Predictions of a model fitted to DFT for materials that may not exist (not calculations).

ML-r2SCAN+rVV10 with HSE06 band edges predicts that CuZn (110) in contact with X1 oxyorthosilicate-structured La2SiO5 (−101) has an electron barrier height of 2.81 eV.